Machine-learning estimates, not calculations

When the Pt3Si(10-1) (C2/m)/Fe4N(110) (Pm-3m) interface is calculated with ML-r²SCAN+rVV10, the ideal work of separation is 4.52 J m-2. We ran ML-r²SCAN+rVV10 on the ThRh3(111) (Pm-3m)/LaH2(111) (Fm-3m) interface and found that its ideal work of separation is 2.64 J m-2. We ran ML-r²SCAN+rVV10 on the TiC(100) (Fm-3m)/Ti6Ge5(110) (Ibam) interface and found that its ideal work of separation is 2.79 J m-2. When the Ir2Si(100) (Pnma)/YGa2(10-11) (P6/mmm) interface is calculated with ML-r²SCAN+rVV10, the ideal work of separation is 3.74 J m-2. We ran ML-r²SCAN+rVV10 on I41/amd Sn(100) on I-42d AgInSe2(110) (remark: this method failed a lab check: work of separation) and found that its ideal work of separation is 0.62 J m-2. We ran ML-r²SCAN+rVV10 on the CoGa(110) (Pm-3m)/Cu3TaTe4(110) (P-43m) interface (remark: this method failed a lab check: work of separation) and found that its ideal work of separation is 1.05 J m-2. When the Rh(110) (Fm-3m)/CuGaTe2(110) (I-42d) interface is calculated with ML-r²SCAN+rVV10 (remark: this method failed a lab check: work of separation), the ideal work of separation is 2.53 J m-2. We ran ML-r²SCAN+rVV10 on the NbC(100) (Fm-3m)/BaMg2As2(10-11) (P-3m1) interface (remark: this method failed a lab check: work of separation) and found that its ideal work of separation is 0.72 J m-2. We ran ML-r²SCAN+rVV10 on the CaTi2O4(001) (Cmcm)/Ti3AlN(110) (Pm-3m) interface and found that its ideal work of separation is 2.87 J m-2. We ran ML-r²SCAN+rVV10 on Fm-3m TaN(100) on P63/mmc CrSb(10-10) and found that its ideal work of separation is 0.88 J m-2. We ran ML-r²SCAN+rVV10 on the Ac(111) (Fm-3m)/CoAl(110) (Pm-3m) interface and found that its ideal work of separation is 2.66 J m-2. When the Nb5B6(010) (Cmmm)/Zr2Si(101) (I4/mcm) interface is calculated with ML-r²SCAN+rVV10, the ideal work of separation is 4.11 J m-2. When CuZn(110)/YTaO4(−111) is calculated with ML-r²SCAN+rVV10 (remark: this method failed a lab check: a work of adhesion's change between two substrates), the ideal work of separation is 0.68 J m-2. We ran ML-r²SCAN+rVV10 on Pnma PtSi(101) on C2/m Pt3Si(10-1) and found that its ideal work of separation is 3.03 J m-2. When Fd-3m LaRu2(111) on Ibam Ti6Ge5(110) is calculated with ML-r²SCAN+rVV10, the ideal work of separation is 3.01 J m-2. We ran ML-r²SCAN+rVV10 on P-6m2 NbN(10-11) on P63/mmc WB2(0001) and found that its ideal work of separation is 4.49 J m-2. When the CuAu3(100) (Pm-3m)/NdHg(110) (Pm-3m) interface is calculated with ML-r²SCAN+rVV10, the ideal work of separation is 2.55 J m-2. When the CaSO4(100) (Cmcm)/PtS(100) (P4_2/mmc) interface is calculated with ML-r²SCAN+rVV10, the ideal work of separation is 0.38 J m-2. When I41md NbP(103) on P63/mmc NiSb(10-10) is calculated with ML-r²SCAN+rVV10, the ideal work of separation is 1.46 J m-2. We ran ML-r²SCAN+rVV10 on the Ba3Nb2O8(01-12) (R-3m)/Mg2GeO4(110) (Fd-3m) interface and found that its ideal work of separation is 2 J m-2. We ran ML-r²SCAN+rVV10 on the Be(0001) (P6_3/mmc)/Sn(100) (I4_1/amd) interface and found that its ideal work of separation is 1.34 J m-2. We ran ML-r²SCAN+rVV10 on the ScPt(110) (Pm-3m)/K2PtS2(001) (Immm) interface (remark: this method failed a lab check: work of separation) and found that its ideal work of separation is 0.36 J m-2. We ran ML-r²SCAN+rVV10 on I4/mcm Zr2Ni(110) on Cmcm Zr3AlN(021) and found that its ideal work of separation is 3.52 J m-2. We ran ML-r²SCAN+rVV10 on Pm-3m NiAl(110) on Pm-3n V3Ge(110) and found that its ideal work of separation is 4.39 J m-2.